Crystal; Symmetry; Case; Theory; Remark; Result
CaMnO₃(010) (Pnma)/ScN(100) (Fm3̄m) heterojunction; -; -; ML-r2SCAN+rVV10 with HSE06 band edges; -; valence band discontinuity ΔEv (positive if higher in CaMnO₃) -1.68 eV
monoclinic NaTl₃In₂Cl₆; C2/m, No. 12; -; ML-HSE06; -; estimated band gap 2.49 eV
interface of InₓGa₁₋ₓN (x = 0.1875) with AlₓGa₁₋ₓN (x = 0.875) on GaN(101̄0); -; -; ML-HSE06+SOC; this method failed a lab check; valence band discontinuity ΔEv (positive if higher in In₀.₁₈₇₅Ga₀.₈₁₂₅N) 0.71 eV
NaCuTe; P63/mmc; Cu migration by the vacancy mechanism, charge: 3, path: the easiest; ML-r2SCAN on a learned potential's paths; -; migration barrier 0.71 eV
HfMo₂/GaAs(001) contact; -; -; ML-r2SCAN with HSE06 band edges; this method failed a lab check; Schottky barrier to the conduction band 0.51 eV
amorphous zinc titanium bismuth oxide (Zn₀.₄₁Ti₀.₃₉Bi₀.₂O₁.₄₉); -; -; ML-r2SCAN+rVV10; a learned potential made the glass; formation energy per atom -2.34 eV per atom
trigonal Cu₂MgZn₆; P3̄m1, No. 164; -; ML-r2SCAN; -; estimated band gap 0.00 eV
interface of KTaO₃ with SrHfO₃ on La₀.₅Y₀.₅Al₀.₂₅Lu₀.₇₅O₃(001); -; -; an ML model of a dielectric-dependent hybrid+SOC; this method failed a lab check; valence band discontinuity ΔEv (positive if higher in KTaO₃) 0.33 eV
Os impurity in Au at T = 600 K; -; -; ML-r2SCAN; -; grain-boundary segregation free energy ΔG_seg -0.10 eV
In0.5Ga0.5P/GaSb on InAs(001); -; -; ML-HSE06+SOC; this method failed a lab check; valence band discontinuity ΔEv (positive if higher in In₀.₅Ga₀.₅P) -0.66 eV
orthorhombic Sr₃NdCNCl₂; Pnma, No. 62; -; ML-r2SCAN; -; electronic part of the relative permittivity (εel) 5.53
Ir/AlN(101̄0) contact; -; -; ML-r2SCAN; -; areal energy density of the interface 3.04 J/m2